Surrogate-model predictions

## MoSi-terminated A15-structured Mo₃Si (001)–Sc (0001) interface
estimated r2SCAN+rVV10 results
remark: this method has passed no lab check, and failed one on pairs that react
W_sep: 3.59 J/m^2

## Im-3m Li(100) on Pnma GeS(100)
estimated r2SCAN+rVV10 results
remark: this method failed a lab check: work of separation
W_sep: 1.05 J/m^2

## PtSe₂ (0001) on Bi₂Ru₂O₇ (111)
estimated r2SCAN+rVV10 results
W_sep: 0.87 J/m^2

## SrN₂O₆ (100) on Pr₂O₂S (011̄1)
estimated r2SCAN+rVV10 results
W_sep: 0.54 J/m^2

## Co₂MnSi (111) on ZrB₁₂ (111)
estimated r2SCAN+rVV10 results
W_sep: 4.86 J/m^2

## scheelite-structured CaMoO₄ (112)–Na (110) interface
estimated r2SCAN+rVV10 results
remark: this method failed a lab check: a work of adhesion's change between two substrates
W_sep: 0.71 J/m^2

## P-6m2 WC(11-20) on Pm-3m ScPt3(111)
estimated r2SCAN+rVV10 results
W_sep: 4.84 J/m^2

## Im-3m W(110) on P63/mcm Hf5Si3(10-10)
estimated r2SCAN+rVV10 results
W_sep: 5.57 J/m^2

## NdHg (110) on LuIr₂ (110)
estimated r2SCAN+rVV10 results
W_sep: 3.12 J/m^2

## ZrB₁₂ (111) on AgI (110)
estimated r2SCAN+rVV10 results
remark: this method failed a lab check: work of separation
W_sep: 0.92 J/m^2

## Os (101̄1) on Ir (111)
estimated r2SCAN+rVV10 results
W_sep: 6.23 J/m^2

## 1T'-MoTe₂ (001) on Si (111)
estimated r2SCAN+rVV10 results
remark: this method failed a lab check: work of separation
W_sep: 0.91 J/m^2